Estimates for ideal, clean interfaces

Q: What does estimated r²SCAN+rVV10 give for Cmcm ZrSi(001) on F-43m InAs(110) (remark: this method failed a lab check: work of separation)?
A: The work of separation per unit area is 1.43 J/m2.

Task: estimate the estimated r²SCAN+rVV10 result for R-3m PtCoO₂ (0001)/I4/mmm Gd₂BiO₂ (101).
Answer: work of separation per unit area 3.76 J/m2

Task: estimate the estimated r²SCAN+rVV10 result for R32 Ni₃Se₂ (10-11)/R-3m KHoS₂ (10-14) (remark: this method failed a lab check: work of separation).
Answer: work of separation per unit area 0.96 J/m2

Task: estimate the estimated r²SCAN+rVV10 result for Sr (001) on a Ni₂B (101) substrate (remark: this method has passed no lab check, and failed one on pairs that react).
Answer: interface separation energy 2.34 J/m2

Q: What does estimated r²SCAN+rVV10 give for Cmcm ScGe (111)/P4₂/mnm IrO₂ (110)?
A: The work of separation per unit area is 3.43 J/m2.

Q: What does estimated r²SCAN+rVV10 give for I41/amd Zr9S2(001) on Fm-3m ZrN(100)?
A: The work of separation per unit area is 2.86 J/m2.

Q: What does estimated r²SCAN+rVV10 give for F-43m GaP (110)/F-43m ScNiBi (110)?
A: The work of separation per unit area is 1.42 J/m2.

Task: estimate the estimated r²SCAN+rVV10 result for Pm-3m BaMoO₃ (111)/P6₂22 NbSi₂ (0001).
Answer: work of separation per unit area 3.44 J/m2

Q: What does estimated r²SCAN+rVV10 give for P4/mmm Ba2Nb5O9(001) on Pnma Ir2Si(001)?
A: The work of separation per unit area is 1.94 J/m2.

Task: estimate the estimated r²SCAN+rVV10 result for P-3m1 Mg3Sb2(0001) on P-3m1 MgI2(01-11).
Answer: work of separation per unit area 0.44 J/m2

Q: What does estimated r²SCAN+rVV10 give for F-43m CuI(110) on Fm-3m PbS(111)?
A: The work of separation per unit area is 0.22 J/m2.

Task: estimate the estimated r²SCAN+rVV10 result for Fm-3m Mg₂Sn (111)/Pnma BaCu₂Se₂ (101).
Answer: work of separation per unit area 0.83 J/m2

Q: What does estimated r²SCAN+rVV10 give for Ti (0001) on a Ta-terminated tungsten carbide-structured TaN (10−11) substrate (remark: this method has passed no lab check, and failed one on pairs that react)?
A: The interface separation energy is 4.6 J/m2.

Q: What does estimated r²SCAN+rVV10 give for Pm-3m BaNbO3(100) on Fd-3m TiW(100) [bcc (100)]?
A: The work of separation per unit area is 2.88 J/m2.

Task: estimate the estimated r²SCAN+rVV10 result for P31c Si3N4(10-10) on C2/c ZrMo2O8(001).
Answer: work of separation per unit area 1.43 J/m2

Q: What does estimated r²SCAN+rVV10 give for Fm-3m Mg₂Si (110)/F-43m ScPtSb (110)?
A: The work of separation per unit area is 2.09 J/m2.